Approximate values from a learned model

Pbam PbZrO3(100) on Fm-3m NaCl(110); ML-r²SCAN+rVV10 (remark: this method failed a lab check); W_sep 0.51 J/m²
amorphous 91ZrO2–9HfO2 (mol%); ML-r²SCAN (remark: a learned potential made the glass); low-frequency dielectric constant 23.9
In4Nb4Nd3 (No. 166); ML-r²SCAN (remark: 4f levels left out); predicted VBM–CBM gap 0.00 eV
amorphous 61.8SrO–25.8SiO2–7.9Al2O3–4.5Y2O3 (mol%); ML-r²SCAN (remark: a learned potential made the glass); ΔE_form -3.23 eV atom⁻¹
Ir2Si contact on Ga2AsP(001); ML-r²SCAN with HSE06 band edges (remark: this method failed a lab check); Schottky barrier to the conduction band 1.08 eV
neodymium disulfide (NdS2) (No. 14); ML-r²SCAN+rVV10; directionally averaged lattice thermal conductivity κ_l at 300 K for a monoisotopic composition (Peierls–Boltzmann equation, r2SCAN) 3.4 W/m-K
Ga3FeO6 (No. 11); ML-HSE06, on the structure from r²SCAN+U; ε_∞ 4.06
solid solution of lithium in palladium at a temperature of 600 K; ML-r²SCAN; Gibbs energy of GB segregation -0.02 eV
Cmcm hafnium digermanide (001) contact on Fm-3m germanium telluride (111); ML-r²SCAN+rVV10 with HSE06 band edges (remark: this method failed a lab check); Schottky barrier to the conduction band 0.34 eV
CdCa2O3 (No. 63), point defect v_Cd; ML-HSE06 (remark: further charges may be stable); (0/1+) level relative to the valence band maximum 0.55 eV
KCuO4F4 (No. 12); ML-r²SCAN+rVV10; rigidity modulus 8.6 GPa
La2Te2O (No. 62); ML-r²SCAN+rVV10; incompressibility 51.1 GPa
copper gallium oxide (CuGaO2) (No. 166), point defect N_O; ML-r²SCAN with HSE06 band edges (remark: further charges may be stable); acceptor ionization energy (1−/0) 0.52 eV
MgNiH16Os2 (No. 82); ML-r²SCAN; formation energy from the elements -0.01 eV atom⁻¹
Mn8Cd3As4Pd16 (Cmcm); ML-r²SCAN; plasma frequency 3.08 eV
amorphous Sn0.7Hf0.3O2 on GaN; ML-r²SCAN with hybrid band edges (remark: a learned potential made the glass; this method failed a lab check); CBO (insulator minus the semiconductor) -0.52 eV
As8Ga92 metallic glass; ML-r²SCAN (remark: a learned potential made the glass); low-frequency dielectric constant 19.0
platinum dialuminide contact on 6H-SiC(000-1); ML-r²SCAN with HSE06 band edges (remark: this method failed a lab check); Schottky barrier to the conduction band 1.24 eV
LaGeBi (P4/nmm); ML-r²SCAN, from the Fermi surface; average Drude plasma frequency 4.80 eV
amorphous Ta86Al14 oxide; ML-r²SCAN+rVV10 (remark: a learned potential made the glass); per-atom formation energy -3.05 eV atom⁻¹
Al4RhMn3 (No. 164); ML-r²SCAN; plasma frequency 3.81 eV
RuGdRb2CO3F8 (No. 70); ML-r²SCAN; m_e* 27.4 m_0
AuIr2B2 (No. 139), neutral point defect v_Ir, Ir-rich; ML-r²SCAN; defect formation enthalpy ΔH_f 2.04 eV
YPtTi (No. 216), neutral point defect v_Pt, Pt-rich; ML-r²SCAN; defect formation enthalpy ΔH_f 4.02 eV